Surrogate-model predictions

ML-estimated r2SCAN run on Ga2O3 (space group C2/m), interstitial He atom in the 0 charge state, β-phase finished: migration barrier = 0.54 eV
ML-predicted HSE06 run on bixbyite Sc2O3, interstitial Sn in charge state 0 finished: activation energy for migration = 1.19 eV
estimated r2SCAN run on TaN (space group P-6m2), vacancy-mediated Ga diffusion, WC-type, on N's site, paired with a vacancy of N finished: rate-limiting migration barrier = 4.98 eV
surrogate r2SCAN run on SrTiO3 (space group I4/mcm), As interstitial in the -1 charge state, tetragonal finished: migration energy = 1.09 eV
ML-r2SCAN run on α-quartz SiO2, Au(i) carrying total charge +3 finished: migration enthalpy = 0.61 eV
ML-r2SCAN run on NiSi2 (space group Fm-3m), iron migration by the vacancy mechanism, fluorite-type, on Ni's site, paired with a vacancy of Ni finished: diffusion barrier = 3.59 eV
estimated r2SCAN run on ZnS (space group F-43m), vacancy-mediated Ge_Zn (V_Zn partner) with charge 0, zinc-blende finished: migration barrier = 1.8 eV
estimated r2SCAN run on orthorhombic Si2N2O, C substituting N and migrating via a N vacancy, q = -2 finished: diffusion barrier = 4.48 eV
ML-estimated HSE06 run on ZnSe, substitutional As on the Zn sublattice diffusing with a Zn vacancy in the +1 charge state, zinc-blende finished: migration barrier = 2.08 eV
surrogate r2SCAN run on LaAlO3 (space group R-3c), B migration by the interstitial mechanism, rhombohedral, charge -1 finished: kinetic barrier to long-range diffusion = 1.84 eV
ML-estimated r2SCAN run on CaF2, mobile interstitial S in the 0 charge state, fluorite-type finished: long-range migration barrier = 0.57 eV
ML-predicted r2SCAN run on TiSi2 (space group Fddd), P on the Ti site paired with a Ti vacancy, C54 finished: diffusion barrier = 3.6 eV
ML-estimated HSE06 run on wurtzite ZnO, interstitial Zr in charge state +2 finished: kinetic barrier to long-range diffusion = 1.2 eV
ML-estimated HSE06 run on ZrO2 (space group P42/nmc), Ge migration by the interstitial mechanism, tetragonal, charge +2 finished: migration barrier = 1.79 eV
ML-estimated r2SCAN run on In2O3 (space group Ia-3), interstitial I diffusion, bixbyite, charge +3 finished: energy barrier for diffusion (excluding formation) = 1.49 eV
ML-predicted r2SCAN run on Y3Al5O12 (space group Ia-3d), Ge migration by the interstitial mechanism, garnet, charge +4 finished: energy barrier for diffusion (excluding formation) = 1.39 eV
ML-estimated r2SCAN run on wurtzite BeO (space group P6_3mc), migration of the vanadium interstitial, neutral charge state finished: migration barrier = 1.39 eV
ML-predicted r2SCAN run on NiSi, C_Si–V_Si complex, orthorhombic finished: diffusion barrier = 1.18 eV
ML-estimated r2SCAN run on TaC, Zn substituting C and migrating via a C vacancy, rock-salt finished: rate-limiting migration barrier = 3.97 eV
ML-HSE06 run on SnO (space group P4/nmm), Cr migration by the interstitial mechanism, tetragonal, charge +1 finished: activation energy for migration = 0.63 eV
surrogate HSE06 run on germanium, -2 state of vacancy-assisted H on Ge sites (with V_Ge) finished: migration barrier = 1.52 eV
surrogate HSE06 run on MgO (space group Fm-3m), B migration by the interstitial mechanism, rock-salt, charge +1 finished: migration barrier = 2.26 eV
surrogate HSE06 run on ZrSiO4 (space group I41/amd), vacancy-mediated Te diffusion, zircon-type, on O's site, paired with a vacancy of O, charge +2 finished: long-range migration barrier = 3.39 eV
ML-estimated HSE06 run on HfO2 (space group Pca21), N migration by the interstitial mechanism, polar orthorhombic, charge +5 finished: migration barrier = 1.12 eV